Task: estimate the ML-DFT (r2SCAN) result for Al₉TlIn₃BP₁₄ (#1).
Answer: effective mass (holes) 0.77 m_e

Q: What does ML-r²SCAN+rVV10 give for the cubic Laves phase PrMg₂(111)/orthorhombic BaCO₃(001) interface (remark: this method failed a lab check)?
A: The work of separation is 0.64 J/m².

Q: What does ML-DFT (r2SCAN) give for Na₂Li₂Cu₂CaSi₂N₆ (#1)?
A: The shear modulus of elasticity is 60 GPa.

Q: What does ML-r²SCAN+rVV10 give for a-Sb₁₂Ge₁₃Se₇₅ (remark: a learned potential made the glass)?
A: The formation energy per atom (E_form) is -0.10 eV/atom.

Q: What does ML-r²SCAN with HSE06 band edges give for the magnesium self-interstitial in barium magnesium titanium oxide Ba₄MgTi₂O₁₀ (#15) (remark: further charges may be stable)?
A: The (1+/0) level relative to the valence band maximum is 3.42 eV.

Q: What does an ML model of a dielectric-dependent hybrid with spin–orbit coupling give for KNbO₃/LaIn₀.₅Lu₀.₅O₃ grown on Ca₀.₅Pb₀.₅SnO₃(001) (remark: this method failed a lab check)?
A: The conduction band discontinuity ΔEc (positive if higher in the second layer) is 3.36 eV.

Q: What does ML-r²SCAN+U, without spin-orbit coupling, over all directions give for Ca₁₆Dy₇SbRu₈O₄₈ (#12)?
A: The conduction-band effective mass is 5.7 m_e.

Q: What does ML-r²SCAN+U give for H2MnNi2(PO4)3 (C2/c)?
A: The effective mass (holes) is 8.2 m_e.

Task: estimate the ML-DFT (r2SCAN) result for CaYPdCu intermetallic (#38).
Answer: bulk modulus K 60 GPa

Q: What does ML-DFT (r2SCAN) give for amorphous La41Fe26Si24Al9 oxide (remark: a learned potential made the glass)?
A: The εs is 15.6.

Q: What does ML-r²SCAN+rVV10 with HSE06 band edges give for CaSnO₃(001) (orthorhombic perovskite type) covered by Pb(001)?
A: The Schottky barrier to the conduction band is 0.67 eV.

Task: estimate the ML-DFT (r2SCAN) result for the (101) facet of erbium aluminum silicide Er₂AlSi₂ (#71).
Answer: E_vac − EF 3.74 eV

Task: estimate the ML-r²SCAN+rVV10 result for P42/mnm GeO2(100) on R-3m CsICl2(01-12) (remark: this method failed a lab check).
Answer: work of separation 0.31 J/m²

Task: estimate the ML-r²SCAN+rVV10 result for amorphous 48.2SiO₂–34.1MgO–10Ta₂O₅–7.6Al₂O₃ (mol%) (remark: a learned potential made the glass).
Answer: Young's modulus 92 GPa

Q: What does ML-r²SCANh give for LiAl5O2N4 (Pmc21)?
A: The estimated band-gap energy is 5.42 eV.

Task: estimate the ML-DFT (r2SCAN) result for CaAl4Ta2O12 (I4/m).
Answer: αV/3 at room temperature 5.4 ×10⁻⁶ K⁻¹

Task: estimate the ML-DFT (r2SCAN) result for RhPtZr intermetallic (#6).
Answer: E_form -1.00 eV/atom

Q: What does ML-hybrid DFT (HSE06) give for Ba₃Ta₃CdAuSe₁₃ (#2)?
A: The estimated band-gap energy is 0.94 eV.

Q: What does ML-r²SCAN+rVV10 give for the cubic CsBr(110)/trigonal La₂O₃(0001) interface (remark: this method failed a lab check)?
A: The work of separation is 0.36 J/m².

Q: What does ML-r²SCAN with HSE06 band edges give for oxygen-site fluorine in silver gallium oxide AgGaO₂ (#166) (remark: further charges may be stable)?
A: The (1+/0) level relative to the valence band maximum is 1.98 eV.

Task: estimate the ML-DFT (r2SCAN) result for RbNaLiTlF6 (P21/c) (at 300 K).
Answer: lattice thermal conductivity κ_pure of isotopically pure material 0.86 W m-1 K-1

Q: What does ML-r²SCAN with HSE06 band edges give for a TiGe₂/GaN(0001̄) stack (remark: this method failed a lab check)?
A: The Schottky barrier to the conduction band is 0.79 eV.

Q: What does ML-r²SCAN+rVV10 with HSE06 band edges give for a matlockite-type BaHBr(001)/cubic Ge(111) heterostructure, fit 2?
A: The valence band discontinuity ΔEv (positive if higher in the film) is -2.08 eV.

Q: What does ML-DFT (r2SCAN) give for Ti₂FeOs intermetallic (#225)?
A: The bulk modulus K is 223 GPa.